Nb, dilute Si solute; ML-r²SCAN; heat of solution with respect to the pure elemental solute: -1.10 eV